Machine-learning estimates, not calculations

formula, symmetry, system, functional, result
monoclinic HfO2, P21/c, interstitial H atom immediately neighbouring substitutional Te on the O site, surrogate HSE06, pair binding energy at total charge +1 0.49 eV
ZnO, P63mc, "migration of interstitial titanium, wurtzite, charge +3", ML-HSE06, migration enthalpy 1.24 eV
2H-WSe2, -, first-neighbour pair formed by Ti on the W sublattice and the W-on-Se substitution, estimated HSE06, binding energy of the pair in charge state -2 -0.02 eV
4H-SiC, -, substitutional Ag on the Si site and the P-on-C substitution on neighbouring sites, surrogate HSE06, neutral-state association energy 3.12 eV